Learned estimates of DFT results for materials that may not exist

At the ML-r2SCAN+rVV10 level, As2O8Zn3 [C2/c] shows a formation enthalpy of -1.55 eV atom⁻¹. At the ML-DFT (r2SCAN) level, ScPd4 [Imma] shows a formation enthalpy of -0.66 eV atom⁻¹. At the ML-RPBE level, the (0001) face of CeTiGe3 (cerium titanium germanide) [P6_3/mmc] shows a ΔE_H (RPBE) of -0.23 eV. At the ML-DFT (r2SCAN) level, Nb2Co2AlSb (niobium cobalt aluminum antimonide) [I-42d] shows a high-frequency dielectric constant ε∞ of 22.5. According to ML-DFT (r2SCAN), Al2SnS (aluminum tin sulfide) [I-42d] has a r2SCAN-calculated ε_inf of 10.6. According to ML-r2SCAN+rVV10, a-Sb53Se32Te15 (remark: a learned potential made the glass) has a Young's modulus E of 22.9 GPa. At the ML-DFT (r2SCAN) level, B2CSe2Y [I4/mmm] shows a direction-averaged coefficient of linear thermal expansion (CLTE) at 300 K of 11.2 ppm/K. At the ML model of a dielectric-dependent hybrid+SOC level, the interface of K0.5Na0.5Ta0.75Nb0.25O3 with KTaO3 on Ba0.5Pb0.5Zr0.5Ti0.5O3(001) (remark: this method failed a lab check) shows a conduction band lineup (KTaO3 measured from K0.5Na0.5Ta0.75Nb0.25O3) of 0.12 eV. According to ML-DFT (PBEsol), the (105) face of AlGaGe6Ti2Tm2 [I-4m2] has a surface energy σ of 1.29 J/m^2. At the ML-DFT (r2SCAN) level, a-In2O3-SiO2-ZnO (29.8 mol% SiO2 and 5 mol% ZnO, balance In2O3) (remark: a learned potential made the glass) shows a static dielectric constant ε0 of 13.9. According to ML-r2SCAN+rVV10, the (010) face of AsB5N4 [P2_1/c] (from the bulk band edges) has an ionization potential (IP) of 4.97 eV. According to ML-r2SCAN+rVV10, Ni(001) on Zr-terminated ZrB2(0001) (remark: this method failed a lab check) has an interface separation energy of 5.24 J/m^2. At the ML-DFT (r2SCAN) level, the (001) face of ScSb (scandium antimonide) [P4/nmm] shows an adsorption energy of HCOO calculated with the r²SCAN functional of -1.71 eV. At the ML-DFT (PBEsol) level, BaO8SrTeTi4Yb [P2] shows an incompressibility of 121 GPa. According to ML-HSE06+SOC, the interface of AlP with In0.125Al0.75Ga0.125P on In0.625Al0.375As(001) (remark: this method failed a lab check) has a conduction band lineup (In0.125Al0.75Ga0.125P measured from AlP) of 0.14 eV. At the ML-r2SCAN with HSE06's shift level, a-SiO2-Al2O3-La2O3-TiO2 (molar ratio 71.2:14.1:8.6:6.1) (remark: a learned potential made the glass; this method failed a lab check) shows a predicted optical band gap Eg from the Tauc plot of 5.11 eV. At the ML-DFT (r2SCAN) level, Cr in dilute solid solution in Cu shows a solution enthalpy referenced to the pure solute element of 0.62 eV. According to ML-r2SCAN+rVV10 with HSE06 band edges, the cubic LiCl(100)/orthorhombic Ca2Si(100) heterointerface has a valence band lineup (LiCl measured from Ca2Si) of -5.32 eV. According to ML-r2SCAN+rVV10 with HSE06 band edges, the rhombohedral SrCN2(01-12)/cubic InSb(111)A heterointerface has a valence band lineup (SrCN2 measured from InSb) of -2.26 eV. According to ML-DFT (r2SCAN), the (01-12) face of BaMgO8Se2 [R-3] has a r2SCAN-calculated hydrogen adsorption energy ΔE_H of 0.31 eV. According to ML-r2SCAN+rVV10, trigonal Si3N4(10-10) grown on cubic CsH(100) (remark: this method failed a lab check) has a work of separation per unit area of 1.80 J/m^2. At the ML model of a dielectric-dependent hybrid+SOC level, the interface of La0.5Bi0.5Al0.75Sc0.25O3 with SrTi0.75Zr0.25O3 on NaSbO3(001) (remark: this method failed a lab check) shows a conduction band lineup (SrZr0.25Ti0.75O3 measured from La0.5Bi0.5Al0.75Sc0.25O3) of -0.79 eV. At the ML-r2SCAN with HSE06 band edges level, the point defect H_{i} in WO3 (tungsten oxide) [P-1] (remark: further charges may be stable) shows a (+/0) charge transition level above the VBM of 2.96 eV. At the ML-r2SCAN+rVV10 with HSE06 band edges level, interstitial F in PrOF [P4/nmm] (remark: further charges may be stable; 4f levels left out) shows a (0/-) charge transition level above the VBM of 1.16 eV.